Compound	Symmetry	Theory	Log moment slope with log volume
Hf3CrO	Cmcm	ML-DFT (r2SCAN)	1.6
Sc2NiSi3	P6_3/mmc	ML-DFT (r2SCAN)	1.3
MnNiAs2	Pmc21	ML-DFT (r2SCAN)	1.5
FeCo3As3P	C2/m	ML-DFT (r2SCAN)	4.6
CeCrOS2	C2/m	ML-DFT (r2SCAN)	0.4
K4MnBr6	Im-3m	ML-r2SCAN+U+rVV10	0.0
Mn2ZrTaO8	Cmmm	ML-r2SCAN+U	0.5
Fe2Pt3Be	P4/mmm	ML-DFT (r2SCAN)	0.4
Ra2MnZrSe5	Cmc2_1	ML-r2SCAN+rVV10	0.1
HfTi9Si10Sn4Mo4	Pmmm	ML-DFT (r2SCAN)	6.4
W3Co2Ge3	Cmcm	ML-DFT (r2SCAN)	5.6
As2Co3Zn	P2/m	ML-DFT (r2SCAN)	3.0